Estimated by a model fitted to DFT

Q: What does surrogate r2SCAN+rVV10 give for the C15 HfMo2(111)/hexagonal Ho(10-10) interface?
A: The work of separation is 3.8 J/m².

Q: What does surrogate r2SCAN+rVV10 give for the orthorhombic ScSi(010)/tetragonal Th2N2Te(103) interface (remark: this method failed a lab check: work of separation)?
A: The work of separation is 1.3 J/m².

Q: What does surrogate r2SCAN+rVV10 give for the L12 NbIr3(100)/cubic AlAs(100) interface (remark: this method failed a lab check: work of separation)?
A: The work of separation is 3.8 J/m².

Q: What does surrogate r2SCAN+rVV10 give for the tetragonal Sn(110)/monoclinic GaTe(20-1) interface (remark: this method failed a lab check: work of separation)?
A: The work of separation is 0.3 J/m².

Q: What does surrogate r2SCAN+rVV10 give for the cubic TaC(100)/cubic Yb(110) interface?
A: The work of separation is 1.7 J/m².

Q: What does surrogate r2SCAN+rVV10 give for the cubic LaPd3(110)/hexagonal Re(0001) interface?
A: The work of separation is 3.5 J/m².

Q: What does surrogate r2SCAN+rVV10 give for the Co(0001)–Mg-terminated aluminium diboride-structured MgB2(0001) interface (remark: this method has passed no lab check, and failed one on pairs that react)?
A: The work of separation is 3.2 J/m².

Task: estimate the surrogate r2SCAN+rVV10 result for the cubic LaH2(111)/β-Ta2N(0001) interface.
Answer: work of separation 2.5 J/m²

Q: What does surrogate r2SCAN+rVV10 give for the CuZn(110)–scheelite-structured CaWO4(112) interface (remark: this method failed a lab check: a work of adhesion's change between two substrates)?
A: The work of separation is 0.5 J/m².

Q: What does surrogate r2SCAN+rVV10 give for the Al3Sc(111)–fluorite-structured CoSi2(110) interface (remark: this method has passed no lab check, and failed one on pairs that react)?
A: The work of separation is 2.8 J/m².

Q: What does surrogate r2SCAN+rVV10 give for the cubic LuPd(111)/trigonal TiTe2(0001) interface?
A: The work of separation is 1.6 J/m².

Q: What does surrogate r2SCAN+rVV10 give for R-3m Bi(01-12) on R-3m KNdTe2(10-14) (remark: this method failed a lab check: work of separation)?
A: The work of separation is 0.5 J/m².

Task: estimate the surrogate r2SCAN+rVV10 result for R-3m HgIn(01-12) on P4mm PbTiO3(210) (remark: this method failed a lab check: work of separation).
Answer: work of separation 0.9 J/m²

Q: What does surrogate r2SCAN+rVV10 give for I-42d CaGeN2(001) on Cmc21 Bi2GeO5(110)?
A: The work of separation is 1.7 J/m².

Q: What does surrogate r2SCAN+rVV10 give for the B20 PdGa(100)/orthorhombic BiInO3(010) interface (remark: this method failed a lab check: work of separation)?
A: The work of separation is 1.2 J/m².

Q: What does surrogate r2SCAN+rVV10 give for the orthorhombic NaAlF4(010)/tetragonal ZrO2(001) interface?
A: The work of separation is 0.7 J/m².

Task: estimate the surrogate r2SCAN+rVV10 result for the antiperovskite Ti3AlN(110)/rhombohedral RbDyS2(10-14) interface (remark: this method failed a lab check: work of separation).
Answer: work of separation 2 J/m²

Task: estimate the surrogate r2SCAN+rVV10 result for the L12 NbRh3(111)/α-Pa(110) interface.
Answer: work of separation 5 J/m²

Task: estimate the surrogate r2SCAN+rVV10 result for Pm-3m FeNi3(110) on P63/mmc Hf(10-11).
Answer: work of separation 4.5 J/m²

Q: What does surrogate r2SCAN+rVV10 give for Pnma LaInO3(001) on Imma SiB3(010)?
A: The work of separation is 2.1 J/m².

Task: estimate the surrogate r2SCAN+rVV10 result for the tetragonal Ta5Si3(101)/hexagonal Pt2Ge(11-21) interface.
Answer: work of separation 4.3 J/m²

Q: What does surrogate r2SCAN+rVV10 give for I4/mmm VNi3(001) on Fd-3m La2Sn2O7(100) (remark: this method failed a lab check: work of separation)?
A: The work of separation is 1.9 J/m².

Task: estimate the surrogate r2SCAN+rVV10 result for the cubic V3Sn(110)/SiO2(110) [I-42d] interface (remark: this method failed a lab check: work of separation).
Answer: work of separation 2.8 J/m²

Task: estimate the surrogate r2SCAN+rVV10 result for Pmmn RuB2(110) on I-42d CuInS2(110) (remark: this method failed a lab check: work of separation).
Answer: work of separation 1.7 J/m²